Estimates, from a fitted model

Each compound, then its ML-estimated θ_D [K]
Re$_{3}$Ge$_{6.87}$Ga$_{0.13}$: 427
Mg$_{3}$Sb$_{1.4328}$Gd$_{0.0597}$Bi$_{0.4975}$Se$_{0.01}$: 204
Zn$_{3}$As$_{4}$H$_{20}$C$_{4}$N$_{2}$O$_{12}$: 300
Li2CuH6Si2O9: 497
CdBNi3: 366
NaH$_{2}$C$_{2}$N$_{3}$: 330
Zn$_{3}$Sn$_{2}$Te$_{6}$: 178
Nd(NiSb$_{3}$)$_{4}$: 264
GdTeMg: 216
Br$_{3}$Ge$_{8}$: 214
Nb$_{0.9}$Ti$_{0.1}$FeAs [F-43m]: 424
Rb2Fe3S4: 228
Pb$_{0.57}$Sn$_{0.7}$Se$_{0.3}$Te$_{0.43}$: 161
Dy0.92Pr0.08InCu2 [Fm-3m]: 277
CaCrSbAs$_{2}$O$_{7}$: 332
Cr$_{1.22}$Fe$_{0.78}$As: 356
Y3Ge4: 341
SrFe$_{4}$Ge$_{12}$: 366
Ca$_{2}$Te$_{2}$O$_{7}$: 408
IrS$_{9}$P$_{3}$: 216
Sm$_{2}$Rh$_{15}$S$_{15}$: 338
Hf0.1Ta0.9 [Im-3m]: 248
LiHgAs: 213
LuTi$_{3}$B$_{2}$ [P6/mmm]: 486
ordered Ti$_{2}$Te$_{0.25}$S$_{0.75}$: 415